Estimated by a model fitted to DFT

compound, method, remark, work of separation [J/m^2]
MnO2(110) [P4_2/mnm]/CuInS2(101) [I-42d], estimated r2SCAN+rVV10, -, 1.38
Fm-3m Ag(110) on Cmcm NaAlF4(010), estimated r2SCAN+rVV10, this method failed a lab check: work of separation, 0.33